Estimated by a model fitted to DFT

compound & symmetry & case & method & result \\
\hline
InP & F-43m & Ni_int [+1], zinc-blende & estimated HSE06 & activation energy for migration 0.6 eV \\
bulk 2H-WSe$_{2}$ & #194 & interstitial vanadium diffusion, charge state +2 & surrogate DFT-HSE06 & migration barrier 1.47 eV \\
SiO2 & P3221 & Cu migration by the interstitial mechanism, α-quartz, charge +2 & ML-estimated r2SCAN & rate-limiting migration barrier 0.13 eV \\
SiGe & F-43m & Sr in interstitial configuration [+2], ordered zinc-blende & estimated r2SCAN & migration barrier 1.61 eV \\